The numbers that follow are not calculations or measurements: all are machine-learned estimates of what the specified method would give. Some random noise has been added.

ML-predicted r2SCAN predicts the dopant segregation energy (positive if the dopant prefers the semiconductor interior to every interface site) for aluminum at a site normally held by Ge at the Pb (fcc)/Ge (001) interface (remark: an idealized interface) to be -0.2 eV.
Going by ML-predicted r2SCAN, the solute segregation energy (energy with the dopant at its preferred interface site less that with it in the semiconductor) for aluminum on a host lattice site placed at the In₀.₉P₀.₁O₁.₆-on-Si (001) interface (remark: an idealized interface; a learned potential made the glass) should be about -0.65 eV.
For reference, the ML-predicted r2SCAN relaxed film-substrate work of separation for the Au (001)/GeO₂ (100) (rutile type) interface with a sheet density of 1.2e15 boron atoms per cm² (remark: not checked against measurements) is about 0.85 J/m^2.
Density functional theory with ML-predicted r2SCAN puts the work of adhesion (energy per area to part the interface into relaxed surfaces, leaving the impurity where the energy is lower) for the Rh (111)/Al₂O₃ (0001) (corundum type) boundary decorated with 7.7e14 chlorine atoms per square centimetre (remark: not checked against measurements) at about 0.3 J/m^2.
For reference, the ML-predicted r2SCAN best-site segregation energy for niobium at an interstitial site at the interface of Nb₃Rh (relaxed from COD 1538197) on SiGe (110) (remark: an idealized interface) is -3.2 eV.
